Estimates for ideal, clean interfaces

{"formula": "OsAl2(001)/CsICl2(01-12) junction", "xc": "ML-r2SCAN+rVV10", "work of separation [J/m²]": 1.6}
{"formula": "TiAl3(001)/KH(100) junction", "xc": "ML-r2SCAN+rVV10", "remark": "this method failed a lab check: work of separation", "work of separation [J/m²]": 0.9}
{"formula": "Be(0001)/Mg(10-11) junction", "xc": "ML-r2SCAN+rVV10", "work of separation [J/m²]": 2}
{"formula": "Hf3Te2(001)/NdSF(001) junction", "xc": "ML-r2SCAN+rVV10", "remark": "this method failed a lab check: work of separation", "work of separation [J/m²]": 0.3}
{"formula": "Pm-3m TiTc(100) on P21/m HfSe3(10-1)", "xc": "ML-r2SCAN+rVV10", "remark": "this method failed a lab check: work of separation", "work of separation [J/m²]": 3}
{"formula": "V8N(100)/PdAs2(110) junction", "xc": "ML-r2SCAN+rVV10", "work of separation [J/m²]": 3.9}
{"formula": "NiAl(111)/Al(110) junction", "xc": "ML-r2SCAN+rVV10", "work of separation [J/m²]": 3.6}
{"formula": "P4132 Ta3Al2C(100) on P42/mmc PtS(101)", "xc": "ML-r2SCAN+rVV10", "remark": "this method failed a lab check: work of separation", "work of separation [J/m²]": 3.1}